This document contains no calculations or measurements, only machine-learned estimates of what each named method would give. Some random noise has been added.

Based on estimated HSE06, the pair binding energy (neutral defects, positive = bound) for the Sc<sub>i</sub>–Zn<sub>i</sub> complex in rutile SnO<sub>2</sub> is estimated at 0.06 eV.
In the case of Bi (0001)/rock salt-structured VC (001) with S at an areal density of 9.7 nm^-2 between film and substrate (remark: not checked against measurements), the work of separation after relaxation from estimated r2SCAN is 0.24 J/m2.
The estimated r2SCAN prediction for the solute segregation energy (energy with the dopant at its preferred interface site less that with it in the semiconductor) of an interstitial B atom at the SiGe (001) face beneath a layer of a-Al0.6Hf0.4O1.7 (remark: an idealized interface; a learned potential made the glass) is -2.6 eV.
For the vacancy-centred N2BeV cluster in diamond cubic Si (Fd-3m), we find the estimated HSE06 total binding energy (energy released on assembling the neutral cluster from isolated neutral defects) to be about 6.2 eV.
Result for the Na (110)/TaN-terminated TaN (0001) (ε-TaN type) boundary decorated with 5.4 atoms of O per square nanometre (remark: not checked against measurements), estimated r2SCAN level, relaxed work of separation (impurity left on the energetically preferred surface): 2.3 J/m2.
In the case of the La (111)/B-terminated aluminium diboride-structured ZrB2 (0001) interface with P at 3/4 monolayer coverage (remark: not checked against measurements), the relaxed work of adhesion from estimated r2SCAN is about 2.10 J/m2.
We report the estimated HSE06 binding energy of the complex for neutral pair from neutral constituents (energy released on pairing) for a Pt–W defect pair (Pt_Si–W_Si) in zinc-blende SiGe (F-43m, long-range-ordered alloy) as 0.90 eV.
